crystal  symmetry  system  functional  remark  result
a-Ge0.24As0.06Se0.52S0.18  -  -  ML-r²SCAN  a learned potential made the glass  static dielectric constant 7.50
AgMg2AlS4  No. 121  neutral Ag vacancy, Ag-rich  ML-r²SCAN  -  formation energy 1.69 eV
Ru7RhGe12  No. 18  -  ML-r²SCAN  -  plasma frequency 1.68 eV
amorphous Ge29Te7Si6Se58  -  -  ML-HSE06  a learned potential made the glass  predicted gap without tail states 2.06 eV
CuAl3As2Te2  No. 26  -  ML-r²SCAN  -  bulk modulus 65 GPa
Ag6InO8(CO3)  No. 42  -  ML-r²SCAN  -  plasma frequency 1.61 eV
interface of In0.0625Al0.8125Ga0.125As with ZnS0.375Se0.625 grown on In0.375Al0.625As(001)  -  -  ML-HSE06+SOC  this method failed a lab check  hole barrier from the first layer into the second 0.57 eV
Mo4BeC2  No. 63  (001) facet  an ML model of the study of adsorption in HSE06+D4 (starting from r²SCAN's structures)  -  adsorption energy of F by HSE06+D4 -1.79 eV